| formula | space group | case | method | remark | result |
|---|---|---|---|---|---|
| Bi2Se2S(0001) slab | R-3m | from the bulk band edges | ML-DFT-HSE06 | - | valence band maximum below the vacuum level 5.9 eV |
| zinc(0001) in contact with calcium oxide (110) | - | - | ML-r²SCAN+rVV10 with HSE06 band edges | - | barrier height ΦBn 1.9 eV |
| TlAcO2 | R-3m | - | ML-DFT-HSE06 | - | estimated band-gap energy 2.6 eV |
| BaZrSiO5 | C2/c | O vacancy, in the growth that favours it most | ML-r²SCAN with HSE06 band edges | further charges may be stable | formation energy with the Fermi level at midgap -0.8 eV |
| AgInF4(041) slab | Cmmm | from the bulk band edges | ML-DFT-HSE06 | - | valence band maximum below the vacuum level 7.9 eV |
| SrSn2O3 | P-421c | - | ML-DFT-r2SCAN | - | bulk elastic modulus 32 GPa |
| β-In0.25Ga1.75O3/β-In0.5Ga1.5O3 heterojunction grown on β-Al0.75Ga1.25O3(010) | - | - | an ML model of a dielectric-dependent hybrid+SOC | this method failed a lab check | valence band discontinuity ΔEv (positive if higher in β-In0.25Ga1.75O3) -0.1 eV |
| Mo3Ga/β-Ga2O3(001) contact | - | - | ML-r²SCAN with HSE06 band edges | this method failed a lab check | barrier height ΦBn 0.6 eV |